Estimated by a model fitted to DFT

## polar orthorhombic HfO2, Nb at a site normally held by Hf paired with the V_Hf defect at nearest-neighbour distance
surrogate HSE06 results
remark: shallow levels aren't counted
+1/0 level, VBM-referenced: 1.42 eV

## alpha-Al2O3, Be-on-Al substitution in the first coordination shell of Hf at a site normally held by Al
ML-HSE06 results
energy released by the reaction Be_Al(-1) + Hf_Al(+1) → Be_Al–Hf_Al(0): 0.83 eV

## C [Fd-3m], complex of fluorine on the carbon site and an extra, interstitial carbon atom
surrogate HSE06 results
remark: shallow levels aren't counted
transition level above valence band (-1/-2): 5.03 eV

## 4H-SiC, boron at a silicon site paired with indium on the silicon site
estimated HSE06 results
association energy for B_Si(-1) + In_Si(-1) → B_Si–In_Si(-2): -0.32 eV

## α-quartz SiO2, I_O substitution next to the oxygen vacancy
estimated HSE06 results
binding energy with pair and constituents neutral: 1.31 eV

## w-AlN, Sn atom occupying an Al site next to a vacant Al site
estimated HSE06 results
remark: shallow levels aren't counted
ε(0/-1) − E_V: 2.04 eV

## β-Ga2O3, Sc on Ga's site next to Ti on Ga's site
ML-estimated HSE06 results
defect-pair binding energy for Sc_Ga(0) + Ti_Ga(+1) → Sc_Ga–Ti_Ga(+1): 0.11 eV

## 2H-MoS2 [P63/mmc], Mo vacancy with substitutional Sn on the Mo site as its nearest neighbour
ML-HSE06 results
remark: shallow levels aren't counted
depth of the -1/-2 level below the CBM: 0.95 eV

## Y2O3 [Ia-3], diffusing Co interstitials in the 0 charge state, bixbyite
ML-HSE06 results
activation energy for migration: 0.93 eV

## cubic Sc2O3 [Ia-3], W-on-Sc substitution paired with substitutional Sb on the Sc site at nearest-neighbour distance
ML-predicted HSE06 results
remark: shallow levels aren't counted
-1/-2 thermodynamic level below the CBM: 0.65 eV

## monoclinic ZrO2, In substituting for Zr next to Na at a Zr site
surrogate HSE06 results
binding energy (positive if they attract) (In_Zr(-1) + Na_Zr(-3) → In_Zr–Na_Zr(-4)): -0.44 eV

## zinc-blende GaAs, nearest-neighbour pair of the Na_Ga substitutional defect and a vacancy left by a missing Ga atom
estimated HSE06 results
remark: shallow levels aren't counted
0/-1 thermodynamic level (from VBM): 0.34 eV

## Hf0.5Zr0.5O2 in hafnia's polar orthorhombic form, with Hf and Zr in alternate (001) planes, complex of scandium substituting for zirconium and substitutional silicon on the hafnium sublattice
ML-predicted HSE06 results
remark: shallow levels aren't counted
ε(+1/0) − E_V: 0.76 eV

## HfSiO4 [I41/amd], Y on the Hf site beside C substituting for Hf
surrogate HSE06 results
remark: shallow levels aren't counted
location of ε(-1/-3) above the valence band edge: 5.07 eV

## silicon, substitutional Pt on the Si site immediately neighbouring the Ag_Si substitutional defect
ML-estimated HSE06 results
binding energy associated with Ag_Si(-1) + Pt_Si(0) → Ag_Si–Pt_Si(-1): 1.72 eV

## BeO [P63mc], W(i)^+4, wurtzite
estimated r2SCAN results
migration barrier: 2.4 eV

## Ge [Fd-3m], Co_Ge–V_Ge pair [0], diamond-cubic
estimated r2SCAN results
migration barrier: 0.83 eV

## MgO [Fm-3m], Li interstitial beside a Be_Mg substitution
ML-predicted HSE06 results
remark: shallow levels aren't counted
transition level above valence band (0/-1): 6.42 eV

## β-Si3N4, Li substituting for Si next to a vacancy on the N site
ML-HSE06 results
remark: shallow levels aren't counted
-2/-4 thermodynamic level below the CBM: 0.55 eV

## bixbyite In2O3 [Ia-3], Cl occupying one O site as a nearest neighbour of the Zn_In substitutional defect
ML-predicted HSE06 results
binding energy of the +2 complex: 0.24 eV

## zinc-blende ZnS [F-43m], Ga substituting for Zn next to interstitial H
surrogate HSE06 results
binding energy (positive if they attract) (Ga_Zn(+1) + H_i(-1) → Ga_Zn–H_i(0)): 1.04 eV

## AlAs, +1 state of interstitial Co, zinc-blende
ML-estimated r2SCAN results
energy barrier for diffusion (excluding formation): 0.63 eV

## wurtzite ZnO [P63mc], substitutional Sn on the Zn site adjacent to Nb substituting for Zn
ML-estimated HSE06 results
remark: shallow levels aren't counted
position of the +5/+4 level above the VBM: 0.93 eV

## fluorite CaF2, Ba on Ca's site next to interstitial F
estimated HSE06 results
binding energy (positive if they attract) (between neutral defects): 0.44 eV